Calculated results with some random noise added

We ran approximate HSE06 hybrid DFT on Si on Hf's site next to Ti on Hf's site in monoclinic HfO2 (P21/c) (remark: some electrons of Si_Hf–Ti_Hf(-3) may be the host's own; Si_Hf–Ti_Hf(-4) may not be converged) and found that its (-3/-4) level relative to the valence band maximum is 5.36 eV.
We ran approximate HSE06 hybrid DFT on the O_i–W_Hf pair in ordered Hf0.5Zr0.5O2 (Pc) (ordered alloy structure) and found that its (+2/0) level relative to the valence band maximum is 2.01 eV.
We ran approximate HSE06 hybrid DFT on the O_i–In_Si pair in diamond cubic Si and found that its binding energy Eb ((In_Si–O_i) (q = +1) from In_Si (q = 0) + O_i (q = 0) + h⁺, positive means attraction) is -0.13 eV.
When the Mg_Si–B_C pair in 4H-SiC is calculated with approximate HSE06 hybrid DFT (remark: B_C–Mg_Si can rearrange into a lower defect), the binding energy Eb (neutral defects, positive means attraction) is 1.12 eV.